Surrogate-model predictions

surrogate r2SCAN+rVV10 predicts that cubic ScPt3 (100) on a tetragonal ZrO2 (001) substrate (remark: this method failed a lab check: work of separation) has a work per unit area to separate the interface into two free surfaces of 1.99 J/m^2. surrogate r2SCAN+rVV10 predicts that cubic GaAs (111)B on a trigonal AgScSe2 (10-10) substrate has a work per unit area to separate the interface into two free surfaces of 0.8 J/m^2. surrogate r2SCAN+rVV10 gives tetragonal La2BiO2 (103) on an orthorhombic CaSc2O4 (001) substrate (remark: this method failed a lab check: work of separation) a work per unit area to separate the interface into two free surfaces of 1.29 J/m^2. surrogate r2SCAN+rVV10 gives tetragonal Ca4Bi2O (001) on an orthorhombic K2S3 (010) substrate a work per unit area to separate the interface into two free surfaces of 0.5 J/m^2. surrogate r2SCAN+rVV10 predicts that P213 RhSi(100) on Pm-3m TmIn3(110) has a work per unit area to separate the interface into two free surfaces of 2.35 J/m^2. surrogate r2SCAN+rVV10 predicts that orthorhombic Ir2Si (001) on a cubic Ir2P (111) substrate has a work per unit area to separate the interface into two free surfaces of 3.47 J/m^2. surrogate r2SCAN+rVV10 gives a film of Pd (111) on GeO2 (110) (rutile type) (remark: this method failed a lab check: a work of adhesion's change between two substrates) a reversible work per unit area to separate the interface into two free surfaces of 1.09 J/m^2. surrogate r2SCAN+rVV10 predicts that cubic Ir (100) on a trigonal CaSb2O6 (10-11) substrate (remark: this method failed a lab check: work of separation) has a work per unit area to separate the interface into two free surfaces of 2 J/m^2. surrogate r2SCAN+rVV10 predicts that P42/mnm SnO2(100) on I4/mmm Sr3Ti2O7(001) has a work per unit area to separate the interface into two free surfaces of 0.78 J/m^2. surrogate r2SCAN+rVV10 predicts that P21/c Bi2O3(010) on P-3m1 Hf2N2S(01-11) has a work per unit area to separate the interface into two free surfaces of 0.67 J/m^2. surrogate r2SCAN+rVV10 predicts that tetragonal Ba2PbO4 (001) on an orthorhombic Sr2Ta2O7 (010) substrate has a work per unit area to separate the interface into two free surfaces of 0.78 J/m^2. surrogate r2SCAN+rVV10 gives cubic VRh3 (110) on a cubic Nb3Pt (110) substrate a work per unit area to separate the interface into two free surfaces of 5.76 J/m^2. surrogate r2SCAN+rVV10 gives cubic LaPt2 (100) on an orthorhombic Ru2Si (010) substrate a work per unit area to separate the interface into two free surfaces of 3.13 J/m^2. surrogate r2SCAN+rVV10 predicts that P63/mmc MnSb(10-11) on Fm-3m YSe(100) has a work per unit area to separate the interface into two free surfaces of 1.38 J/m^2. surrogate r2SCAN+rVV10 gives F-43m InP(110) on Fm-3m LiI(110) a work per unit area to separate the interface into two free surfaces of 0.66 J/m^2. surrogate r2SCAN+rVV10 gives hexagonal TaSi2 (0001) on a tetragonal BaSe3 (100) substrate (remark: this method failed a lab check: work of separation) a work per unit area to separate the interface into two free surfaces of 1.58 J/m^2. surrogate r2SCAN+rVV10 gives hexagonal Cr2AlC (0001) on a trigonal CaI2 (0001) substrate (remark: this method failed a lab check: work of separation) a work per unit area to separate the interface into two free surfaces of 0.23 J/m^2. surrogate r2SCAN+rVV10 predicts that orthorhombic Cu2SnTe3 (010) on a tetragonal ZrS (001) substrate has a work per unit area to separate the interface into two free surfaces of 0.49 J/m^2. surrogate r2SCAN+rVV10 predicts that Pnma Co2Si(001) on Im-3m W(100) has a work per unit area to separate the interface into two free surfaces of 5.26 J/m^2. surrogate r2SCAN+rVV10 predicts that tetragonal MoO2 (100) on a cubic Ti2C (110) substrate has a work per unit area to separate the interface into two free surfaces of 3.76 J/m^2. surrogate r2SCAN+rVV10 gives cubic HoHg (100) on a tetragonal CaZnF4 (001) substrate (remark: this method failed a lab check: work of separation) a work per unit area to separate the interface into two free surfaces of 2.33 J/m^2. surrogate r2SCAN+rVV10 predicts that orthorhombic NiB (010) on a cubic Mo3Si (110) substrate has a work per unit area to separate the interface into two free surfaces of 3.93 J/m^2. surrogate r2SCAN+rVV10 gives a film of Nb (110) on α-MoB-structured WB (112) (remark: this method has passed no lab check, and failed one on pairs that react) a reversible work per unit area to separate the interface into two free surfaces of 4.85 J/m^2. surrogate r2SCAN+rVV10 predicts that P6/mmm TaB2(0001) on Fm-3m NaCl(100) (remark: this method failed a lab check: work of separation) has a work per unit area to separate the interface into two free surfaces of 0.37 J/m^2. surrogate r2SCAN+rVV10 gives cubic Ta (100) on an orthorhombic Ag2O3 (010) substrate (remark: this method failed a lab check: work of separation) a work per unit area to separate the interface into two free surfaces of 9.74 J/m^2. surrogate r2SCAN+rVV10 predicts that cubic MgPd (100) on a cubic LiGa (100) substrate has a work per unit area to separate the interface into two free surfaces of 3.38 J/m^2. surrogate r2SCAN+rVV10 predicts that orthorhombic TaB (001) on an orthorhombic NiB (010) substrate has a work per unit area to separate the interface into two free surfaces of 4.08 J/m^2. surrogate r2SCAN+rVV10 predicts that cubic Ho2O3 (110) on a cubic Y2O3 (110) substrate has a work per unit area to separate the interface into two free surfaces of 3.02 J/m^2. surrogate r2SCAN+rVV10 gives a film of Pt (001) on C49-structured ZrSi2 (001) (remark: this method has passed no lab check, and failed one on pairs that react) a reversible work per unit area to separate the interface into two free surfaces of 4.89 J/m^2. surrogate r2SCAN+rVV10 predicts that Fm-3m Pt(111) on Pm-3m NbRh3(100) has a work per unit area to separate the interface into two free surfaces of 5.32 J/m^2. surrogate r2SCAN+rVV10 gives a film of Ga (010) on S-ended 211 MAX-structured Ti2SC (0001) (remark: this method has passed no lab check, and failed one on pairs that react) a reversible work per unit area to separate the interface into two free surfaces of 1.42 J/m^2. surrogate r2SCAN+rVV10 predicts that tetragonal YSi2 (103) on a monoclinic Ta2O5 (110) substrate (remark: this method failed a lab check: work of separation) has a work per unit area to separate the interface into two free surfaces of 1.1 J/m^2.